Estimated by a model fitted to DFT

compound & space group & system & theory & remark & result \\
\hline
α-Al2O3 & - & Ga at an Al site next to a Fe atom at an interstitial site & surrogate HSE06 & shallow levels aren't counted & transition level above valence band (+2/+1) 3.1 eV \\
monoclinic HfO2 & - & nearest-neighbor pair of a Sc atom occupying a Hf site and P replacing a Hf atom & ML-predicted HSE06 & shallow levels aren't counted & transition level above valence band (+2/+1) 0.31 eV \\
α-quartz SiO2 & - & complex of a gallium atom occupying an oxygen site and sodium on the silicon site & ML-estimated HSE06 & shallow levels aren't counted & +3/+2 level, VBM-referenced 1.35 eV \\
hexagonal GaN & - & Sn on the Ga site beside In replacing a Ga atom & ML-HSE06 & - & binding energy of the +1 complex -0.02 eV \\
HfZrO4 & Pc & substitutional As on the O sublattice next to substitutional Hf on the Zr sublattice, an ordered alloy & ML-predicted HSE06 & - & binding energy (positive if they attract) (between neutral defects) 0.24 eV \\
wurtzite AlN & P63mc & one As atom in place of a host N atom directly beside Zr occupying one Al site & estimated HSE06 & - & complex binding energy, As_N(0) + Zr_Al(0) → As_N–Zr_Al(0) 0.41 eV \\
diamond & - & one Nb atom in place of a host C atom next to Mg at a site normally held by C & ML-HSE06 & - & binding energy (positive if they attract) (Mg_C(0) + Nb_C(+1) → Mg_C–Nb_C(+1)) 4.93 eV \\
anatase TiO2 & I41/amd & carbon on the titanium site paired with an extra, interstitial carbon atom & surrogate HSE06 & - & reaction energy gain for C_Ti(0) + C_i(0) → C_Ti–C_i(0) 2.51 eV \\
4H-SiC & - & chromium atom at an interstitial site beside a V_C vacancy & ML-predicted HSE06 & - & binding energy (positive if they attract) (Fermi level at the valence band's top) -0.39 eV \\
zinc-blende GaAs & - & nearest-neighbor pair of Te in place of one As atom and a Br_As substitution & ML-predicted HSE06 & shallow levels aren't counted & ε(+3/+1) above the valence band maximum 0.73 eV \\
silicon & - & N interstitial beside Zn replacing a Si atom & ML-HSE06 & - & binding energy (positive if they attract) (Zn_Si(-1) + N_i(+1) → Zn_Si–N_i(0)) 1.55 eV \\
2H-MoS2 & P63/mmc & complex of molybdenum replacing a sulfur atom and rhenium at a molybdenum site & ML-predicted HSE06 & - & fixed-charge binding energy for Mo_S(0) + Re_Mo(+1) → Mo_S–Re_Mo(+1) 0.27 eV \\
ZrO2 & - & Fe interstitial carrying total charge +3, tetragonal & estimated r2SCAN & - & kinetic barrier to long-range diffusion 1.93 eV \\
tungstenite (WS2) & P63/mmc & nearest-neighbor pair of tin at a tungsten site and a Nb_W substitution & estimated HSE06 & - & stabilization energy of the pair in Nb_W(-1) + Sn_W(-2) → Nb_W–Sn_W(-3) -1.07 eV \\
2H-WSe2 & - & nearest-neighbour configuration of the Cu_i defect and one H atom in an interstitial position & estimated HSE06 & - & binding energy associated with Cu_i(+1) + H_i(0) → Cu_i–H_i(+1) 0.09 eV \\
MgO & Fm-3m & Pt_i(+2), rock-salt & ML-predicted r2SCAN & - & migration enthalpy 1.03 eV \\
bixbyite Y2O3 & - & Ti on Y's site next to interstitial Cl & ML-estimated HSE06 & shallow levels aren't counted & transition level above valence band (-1/-2) 5.24 eV \\
β-Si3N4 & - & Al_Si-O_N pair & surrogate HSE06 & - & binding energy of the complex formed via Al_Si(-1) + O_N(+1) → Al_Si–O_N(0) 1.3 eV \\
bixbyite In2O3 & - & Cd on In's site next to interstitial Mn & ML-estimated HSE06 & - & binding energy of the 0 complex 0.84 eV \\
h-BN & P63/mmc & F at a site normally held by N directly beside the Mo_B substitutional defect & ML-predicted HSE06 & shallow levels aren't counted & position of the +3/+2 level above the VBM 0.57 eV \\
zinc-blende GaP & F-43m & nearest-neighbour configuration of Li at an interstitial site and substitutional F on the P site & ML-predicted HSE06 & shallow levels aren't counted & transition level below conduction band (+3/+2) 1.73 eV \\